# Surrogate-model predictions for known or invented materials (not calculations)

hexagonal AlMgYb (space group P-62c) by ML-DFT (r2SCAN) => average sound velocity 2.87 km s⁻¹
triclinic CrK2H5 (space group P-1) by ML-DFT (r2SCAN) => maximum sphere-projected spin moment 2.14 Bohr magnetons
Ti3Al (20-21) on top of MgO (100), fit 2 by ML-r2SCAN+rVV10 with HSE06 band edges (remark: this method failed a lab check) => Schottky barrier to the valence band 4.48 eV
KAg5S3 (space group P42/mnm) by ML-r2SCAN+rVV10 => hole effective mass in the ab plane 0.76 m0
trigonal TiLa2Ag2S6 (space group P-31m) by ML-DFT (r2SCAN) => energy difference between the first and second conduction bands 0.07 eV
Ba2IrCu3Sn4 (space group P-4m2) by ML-DFT (r2SCAN) => CIE 1976 lightness 76.6
TlHgIrBr6 (space group P312) by ML-r2SCAN+rVV10 => cohesive energy 2.66 eV per atom
orthorhombic GaSm4SbS9 (space group Aea2) by ML-r2SCAN shifted to the HSE06 gap => index of refraction along c at a wavelength of 589 nm 2.78
MnFe2S4 (space group C2/m) by ML-DFT (r2SCAN) => cohesive energy 4.14 eV per atom
Ge8Ag2Sn (space group C2/m) by ML-DFT (r2SCAN) => 400–700 nm absorption cross section per volume of a sphere in water in the small-particle limit 9.5 μm²/μm³
monoclinic MoLaN3 (space group C2/c), Nb-for-Mo substitution by ML-r2SCAN, against HSE06's band edges => energy separation between the deepest defect level and the nearest band edge 0.75 eV
tetragonal GaZnInBa (space group P-4m2) by ML-DFT (r2SCAN) => T_vis of a 10 nm film 23.4 %